ML estimates for possibly hypothetical materials (not calculations):

Ba2Pd4In3Sb [No. 115] by ML-r2SCAN+rVV10 => minimum unscreened ħω_p over polarizations 2.1 eV
CaSi14GeRh3W4 [No. 107] by ML-r²SCAN => minimum unscreened ħω_p over polarizations 1.6 eV
Au2GeP3 [Pc] by ML-r²SCAN => minimum unscreened ħω_p over polarizations 2.6 eV
CaMgPd6 [No. 123] by ML-r²SCAN => minimum unscreened ħω_p over polarizations 4.4 eV